# Neural-network predictions for possibly hypothetical materials

InNb2S4(100) slab (C2) by ML-r²SCAN+rVV10 -> workfunction 4.37 eV
Zn0.3125Cd0.6875Te/Hg0.5Mg0.5Se0.4375Te0.5625, pseudomorphic on MgTe(110) by ML-HSE06 + SOC (remark: this method failed a lab check) -> valence-band edge of Zn0.3125Cd0.6875Te above that of Hg0.5Mg0.5Se0.4375Te0.5625 0.27 eV